Formula & Symmetry & Functional & Hole mass [m_0] \\
\hline
Na2ReF6 & P42/mnm & ML-r2SCAN & 21.2 \\
Mg₃Dy₄Li₆Si₇O₂₆ & No. 5 & ML-r2SCAN & 9.4 \\